Estimates for ideal, clean interfaces

ML-estimated r2SCAN+rVV10 gives Au(111) in contact with VC(110) (rock salt type) (remark: this method has passed no lab check, and failed one on pairs that react) a work of separation of 2.66 J m⁻². ML-estimated r2SCAN+rVV10 gives P6_3/mmc Ta2GaC(0001) deposited on P6/mmm CoSn(10-10) a work of separation of 4.45 J m⁻². ML-estimated r2SCAN+rVV10 predicts that Li(110) in contact with TaN(10−11) (ε-TaN structure) (remark: this method has passed no lab check, and failed one on pairs that react) has a work of separation of 2.32 J m⁻². ML-estimated r2SCAN+rVV10 predicts that I4/mcm Ir3Si(110) deposited on Cmc2_1 K2Se3(010) (remark: this method failed a lab check: work of separation) has a work of separation of 2.63 J m⁻². ML-estimated r2SCAN+rVV10 predicts that Sn(100) on YB-ended YB2(11−21) (aluminium diboride structure) (remark: this method has passed no lab check, and failed one on pairs that react) has a work of separation of 1.66 J m⁻². ML-estimated r2SCAN+rVV10 predicts that Pm-3m Cu3Au(100) deposited on P4_2/nmc HfO2(100) (remark: this method failed a lab check: work of separation) has a work of separation of 1.43 J m⁻². ML-estimated r2SCAN+rVV10 gives Fm-3m Pd(100) deposited on I-42d AgAlS2(110) (remark: this method failed a lab check: work of separation) a work of separation of 1.92 J m⁻². ML-estimated r2SCAN+rVV10 gives Pm-3m NdHg(110) on I-42d SiO2(001) (remark: this method failed a lab check: work of separation) a work of separation of 2.26 J m⁻². ML-estimated r2SCAN+rVV10 gives Fm-3m SrS(100) deposited on R-3m Sb2Te2Se(0001) a work of separation of 0.33 J m⁻². ML-estimated r2SCAN+rVV10 gives Au(001) in contact with PdCoO2(01−12) (delafossite type) (remark: this method has passed no lab check, and failed one on pairs that react) a work of separation of 1.56 J m⁻². ML-estimated r2SCAN+rVV10 gives P4_2/n Zr3Si(100) deposited on Pnma Cs2S(100) (remark: this method failed a lab check: work of separation) a work of separation of 0.94 J m⁻². ML-estimated r2SCAN+rVV10 gives Fm-3m Fe3Al(100) deposited on Fm-3m ScSe(100) a work of separation of 1.84 J m⁻².